ML estimates for real and hypothetical materials (not calculations)

Calculations on tetragonal La8MnAl18Ga6W3 [I41/amd, no. 141] with ML-DFT-r2SCAN yield a B0 of 85 GPa.

Calculations on orthorhombic HfHCl3 [Ima2, no. 46] with ML-r²SCAN+rVV10 yield a hole effective mass of 3.11 m₀.

Calculations on amorphous Al78Hf17Si5 oxide with ML-r²SCAN+rVV10 (remark: a learned potential made the glass) yield a Young's modulus E of 154 GPa.

With ML-DFT-r2SCAN, we obtain for La2MnIr4P3 [Pmma] an estimated E_gap of 0.00 eV.

With ML-r²SCAN with HSE06's shift, we obtain for amorphous Ba0.86Y0.14O1.07 (remark: a learned potential made the glass; this method failed a lab check) an estimated Tauc bandgap Eg of 3.62 eV.

Calculations on triclinic NaTlRhMo2O3(PO4)3 [P-1, no. 2] with ML-DFT-HSE06 yield an electronic dielectric constant of 3.93.

Calculations on a crystalline VW/a-HfO2 gate stack with ML-DFT-r2SCAN (remark: a learned potential made the glass; this method failed a lab check) yield an effective work function of 3.94 eV.

With ML-DFT-r2SCAN, we obtain for rhombohedral Mn11In3Sn11PdAu3 [R-3, no. 148] a shear modulus μ of 32.3 GPa.

Calculations on tetragonal Ti2NiZn2CuAl2 [P-4m2, no. 115] with ML-DFT-r2SCAN yield a Drude plasma frequency of 3.30 eV.

With ML-DFT-r2SCAN, we obtain for Be2HgCS4 [I-42m] a CBM effective mass of 0.50 m₀.

Calculations on the β-Ga2O3 (001)/VPd2 interface with ML-DFT-r2SCAN yield an interfacial energy of 1.13 J/m^2.

With ML-r²SCAN+rVV10, we obtain for amorphous Si0.05As0.37Se0.58 (remark: a learned potential made the glass) a formation energy per atom (E_form) of -0.08 eV atom⁻¹.